Predictions of a model fitted to DFT for materials that may not exist

We ran ML-DFT-r2SCAN on the (100) face of orthorhombic PdRe2O8 (space group Aea2) (from the bulk band edges) and found that its ionization energy is 7.50 eV. We ran ML-DFT-r2SCAN on the (110) face of tetragonal ThTiO4 (space group I41md) (from the bulk band edges) and found that its ionization energy is 6.91 eV. When the (100) surface of Sr2V4SnOsO16 (space group F-43m) (from the bulk band edges) is calculated with ML-DFT-HSE06, the ionization energy is 6.75 eV. When the (021) face of triclinic B10H14CdN4O4 (space group P-1) (from the bulk band edges) is calculated with ML-DFT-HSE06, the ionization energy is 7.27 eV. When the (111) face of cubic GdSc3O6 (space group Ia-3) (from the bulk band edges) is calculated with ML-DFT-r2SCAN, the ionization energy is 6.26 eV. When the (001) face of monoclinic K3Na9Al4As8 (space group P21/c) (from the bulk band edges) is calculated with ML-DFT-HSE06, the ionization energy is 2.94 eV. When the (10-10) face of trigonal Ba24HgHf5O36 (space group P-3) (from the bulk band edges) is calculated with ML-DFT-HSE06, the ionization energy is 3.73 eV. When the (10-11) surface of Sr3S2Se (space group P-3m1) (from the bulk band edges) is calculated with ML-DFT-HSE06, the ionization energy is 5.05 eV. We ran ML-DFT-HSE06 on the (110) face of cubic Mg2CrTi2O8 (space group Fm-3m) (from the bulk band edges) and found that its ionization energy is 7.24 eV. We ran ML-DFT-HSE06 on the (100) surface of Sr2LaScO5 (space group P-421m) (from the bulk band edges) and found that its ionization energy is 4.92 eV. When the (100) face of monoclinic C4H12I4PtS2 (space group P21/c) (from the bulk band edges) is calculated with ML-r2SCAN+rVV10, the ionization energy is 5.59 eV. We ran ML-DFT-r2SCAN on the (310) face of monoclinic K4Nb2O7 (space group C2/m) (from the bulk band edges) and found that its ionization energy is 5.32 eV. When the (010) face of triclinic K3Th(AsO4)(As2O7) (space group P-1) (from the bulk band edges) is calculated with ML-DFT-r2SCAN, the ionization energy is 6.46 eV. We ran ML-DFT-r2SCAN on the (103) surface of AgInS2 (space group I-42d) (from the bulk band edges) and found that its ionization energy is 5.93 eV. When the (20-1) face of monoclinic gadolinium fluoride sulfate (Gd(SO4)F) (space group C2/c) (from the bulk band edges) is calculated with ML-r2SCAN+U, the ionization energy is 8.87 eV. We ran ML-DFT-HSE06 on the (13-1) face of monoclinic CsRbGeS3 (space group C2/m) (from the bulk band edges) and found that its ionization energy is 5.34 eV. When the (11-20) face of trigonal YGeAsO6 (space group P312) (from the bulk band edges) is calculated with ML-DFT-HSE06, the ionization energy is 9.03 eV. When the (104) face of orthorhombic cesium lead fluoride (CsPbF3) (space group Amm2) (from the bulk band edges) is calculated with ML-DFT-r2SCAN, the ionization energy is 5.27 eV. When the (110) face of tetragonal RbGa3 (space group I-4m2) (from the bulk band edges) is calculated with ML-DFT-HSE06, the ionization energy is 3.03 eV. We ran ML-r2SCAN+U on the (0001) surface of Rb3Co4Tc2F19 (space group P31c) (from the bulk band edges) and found that its ionization energy is 5.40 eV. We ran ML-r2SCAN+rVV10 on the (0001) surface of Sr2CaBi2 (space group P-3m1) (from the bulk band edges) and found that its ionization energy is 2.65 eV. When the (100) surface of NdSbO4 (space group C2/c) (from the bulk band edges) is calculated with ML-DFT-r2SCAN (remark: 4f levels left out), the ionization energy is 5.59 eV. We ran ML-r2SCAN+rVV10 on the (101) face of orthorhombic RaZnS2 (space group Pnma) (from the bulk band edges) and found that its ionization energy is 4.91 eV. We ran ML-DFT-HSE06 on the (110) face of tetragonal SrTe3O8 (space group P42/m) (from the bulk band edges) and found that its ionization energy is 5.59 eV. When the (001) surface of K2ReTeCl5 (space group Pnma) (from the bulk band edges) is calculated with ML-DFT-HSE06, the ionization energy is 5.65 eV. When the (110) surface of Ca2CdP2 (space group Cmc21) (from the bulk band edges) is calculated with ML-DFT-r2SCAN, the ionization energy is 3.69 eV. We ran ML-DFT-HSE06 on the (13-1) face of monoclinic Ra2SrNpO6 (space group P21/c) (from the bulk band edges) and found that its ionization energy is 5.74 eV. We ran ML-DFT-HSE06 on the (110) face of tetragonal In2TeSe2 (space group I41md) (from the bulk band edges) and found that its ionization energy is 5.93 eV. We ran ML-DFT-HSE06 on the (001) face of monoclinic strontium nickel tungstate (Sr2NiWO6) (space group C2/m) (from the bulk band edges) and found that its ionization energy is 5.33 eV. We ran ML-DFT-HSE06 on the (100) face of monoclinic indium oxide (In2O3) (space group P21/c) (from the bulk band edges) and found that its ionization energy is 7.26 eV. When the (31-1) surface of TiNb2MoO10 (space group P21/m) (from the bulk band edges) is calculated with ML-DFT-HSE06, the ionization energy is 8.88 eV. We ran ML-DFT-HSE06 on the (10-14) surface of Ba4Ta2O9 (space group P63/m) (from the bulk band edges) and found that its ionization energy is 5.71 eV.